Estimates, from a fitted model

# ML-estimated second-order elastic constant C33 [GPa]; ML-estimated coefficient of thermal conductivity [W/mK]; ML-estimated enthalpy of formation from the elements [eV/atom]
rhombohedral N0.04P0.96 (#166) is 57 8.1 -0.01
selenium disulphide is 60 2.19 0.00
Ca0.85Sr0.15F2 is 147 4.51 -4.2
KNiBr3 is 41.7 1.01 -1.2
SnGeO4 is 482 36.9 -2.0
Mn3.43Sn0.57 is 172 6.0 -0.03
SrYbC4N7 is 112 4.42 -0.58
germanium carbide is 405 536 0.12
Ga0.76Sc0.24N is 293 16.8 -1.0
rubidium trichloromanganate is 56 1.17 -1.9
NaSbS3 is 43.3 1.23 -0.59
TmRh2B2C is 323 20.2 -0.61
MnCo2SiP2O10 is 184 2.50 -2.3
KLaGe2O6 is 152 2.17 -2.5
Sr(HO)2 is 35.5 8.1 -2.0
ZnAgNi is 175 81 -0.09